Neural-network predictions for materials that may not exist (not calculations):

At the ML-r2SCAN level, the (110) surface of cubic TiPtBi intermetallic in F$\bar{4}$3m shows a surface energy γ of 0.8 J/m^2.

According to ML-r2SCAN+rVV10, the (10$\bar{1}$1) surface of hexagonal SrGa$_2$Bi$_2$ intermetallic in P6$_3$/mmc has a surface energy γ of 0.7 J/m^2.

According to ML-r2SCAN, the (001) monoclinic Zr$_5$S$_2$Cl$_5$ surface in C2/m has a surface energy γ of 0.1 J/m^2.

According to ML-r2SCAN+rVV10, the (112) surface of monoclinic calcium lead titanium oxide (CaPb$_7$Ti$_{12}$O$_{32}$) in Cm has a surface energy γ of 0.9 J/m^2.

At the ML-r2SCAN level, the (010) orthorhombic Y$_3$TeS$_2$ surface in Immm shows a surface energy γ of 0.5 J/m^2.

At the ML-r2SCAN level, the (11-20) surface of Li3Mn2Al3O8 in R-3m shows a surface energy γ of 1.3 J/m^2.

According to ML-r2SCAN, the (10$\bar{1}$0) surface of trigonal zinc selenide (ZnSe) in P3$_2$21 has a surface energy γ of 0.3 J/m^2.

At the ML-r2SCAN level, the (100) surface of tetragonal YRh$_3$Ga intermetallic in I4mm shows a surface energy γ of 1.7 J/m^2.

According to ML-r2SCAN, the (103) surface of tetragonal barium palladium platinum arsenide (BaPd$_2$PtAs$_2$) in I4/mmm has a surface energy γ of 0.6 J/m^2.

At the ML-r2SCAN level, the (10-10) surface of V3Ni2In3 in P-62m shows a surface energy γ of 1.4 J/m^2.

According to ML-r2SCAN+rVV10, the (001) monoclinic ordered ZnI$_{2.5}$Cl$_{0.5}$ surface in C2 has a surface energy γ of 0.1 J/m^2.

At the ML-r2SCAN level, a (101)-oriented NdAg2Ta2 surface in I4/mmm shows a surface energy γ of 1.7 J/m^2.

According to ML-r2SCAN, the (010) surface of Sc2Pd6B in P-1 has a surface energy γ of 1.6 J/m^2.

At the ML-r2SCAN level, the (001) surface of orthorhombic iron technetium boride (FeTcB$_4$) in Pmmn shows a surface energy γ of 2.8 J/m^2.

According to ML-r2SCAN+rVV10, the (010) triclinic Ti$_3$O$_3$(PO$_4$)$_2$ surface in P$\bar{1}$ has a surface energy γ of 0.9 J/m^2.

At the ML-r2SCAN level, the (110) surface of cubic PtRh$_2$ intermetallic in Fd$\bar{3}$m shows a surface energy γ of 2.3 J/m^2.

According to ML-r2SCAN+rVV10, the (110) orthorhombic ordered ReI$_{2.5}$Br$_{0.5}$ surface in Pmmn has a surface energy γ of 0.1 J/m^2.

At the ML-r2SCAN level, the (01-15) surface of Ru3Ni2 in R-3m shows a surface energy γ of 2.3 J/m^2.

According to ML-r2SCAN, the (100) surface of monoclinic potassium scandium sulfide (KScS$_2$) in C2/c has a surface energy γ of 0.4 J/m^2.

At the ML-r2SCAN+rVV10 level, the (01$\bar{1}$8) rhombohedral Mg$_3$Te$_2$Se surface in R$\bar{3}$m shows a surface energy γ of 0.5 J/m^2.

At the ML-r2SCAN level, the (001) surface of BaYAlGeO6 in Pm shows a surface energy γ of 1.1 J/m^2.

At the ML-r2SCAN level, the (100) surface of orthorhombic strontium germanide (Sr$_{19}$Ge$_5$) in Pmmm shows a surface energy γ of 0.4 J/m^2.

According to ML-r2SCAN+rVV10, the (011) surface of orthorhombic Y$_3$Ru$_2$Zn$_9$ intermetallic in Immm has a surface energy γ of 1.5 J/m^2.

At the ML-r2SCAN+rVV10 level, the (10$\bar{1}$1) surface of hexagonal palladium indium antimonide (PdIn$_6$Sb$_2$) in P$\bar{6}$2m shows a surface energy γ of 0.6 J/m^2.